| formula | symmetry | case | functional | remark | result |
|---|---|---|---|---|---|
| FeF3 | R-3c | at 300 K | ML-r²SCAN+U | - | isotopically pure lattice thermal conductivity 8 W/(m·K) |
| Fe on amorphous ZrO2 with 7 O/nm² between them | - | - | ML-r2SCAN | a learned potential made the glass; this method failed a lab check | EWF 4.8 eV |
| monoclinic Li₆NBr₃ | No. 14 | - | ML-r2SCAN | - | ε∞ 3.3 |
| In0.1875Al0.8125As0.6875P0.3125/Hg0.125Zn0.5Cd0.375Se on GaAs(001) | - | - | ML-HSE06 with spin–orbit coupling | this method failed a lab check | hole barrier from In₀.₁₈₇₅Al₀.₈₁₂₅As₀.₆₈₇₅P₀.₃₁₂₅ into Hg₀.₁₂₅Zn₀.₅Cd₀.₃₇₅Se 0.2 eV |